Machine-learning estimates, not calculations

Y$_\text{Hf}$-Na$_\text{i}$ in monoclinic HfO$_2$ (space group P2$_1$/c) was studied in ML-predicted DFT-HSE06 (remark: shallow levels aren't counted), where its transition level above valence band (-1/-2) equals 5.66 eV.